TaB2(10-11)/GaAs(110); ML-r²SCAN+rVV10 (remark: this method failed a lab check); work of separation: 1.23 J/m²
MgAu(100)/SrTiO3(100); ML-r²SCAN+rVV10 (remark: this method failed a lab check); work of separation: 1.78 J/m²
tetragonal BaTiO3(110)/Ga2Te5(101); ML-r²SCAN+rVV10 (remark: this method failed a lab check); work of separation: 0.76 J/m²
rhombohedral MoS2(0001)/BaSnO3(100); ML-r²SCAN+rVV10 (remark: this method failed a lab check); work of separation: 0.52 J/m²
P42/mnm MgF2(101) on R-3m PtCoO2(01-12), fit 2; ML-r²SCAN+rVV10 (remark: this method failed a lab check); work of separation: 1.06 J/m²
SrCN2(01-12)/Pa(101); ML-r²SCAN+rVV10 (remark: this method failed a lab check); work of separation: 1.17 J/m²
trigonal La2O3(0001)/YB6(110); ML-r²SCAN+rVV10 (remark: this method failed a lab check); work of separation: 1.80 J/m²
Ni2B(101)/CuGaS2(103); ML-r²SCAN+rVV10 (remark: this method failed a lab check); work of separation: 2.14 J/m²